# ML estimates

With ML-HSE06, on the structure from r2SCAN+U, we obtain for NaCuSO₄F (C2/c) an electronic permittivity in HSE06 of 2.54.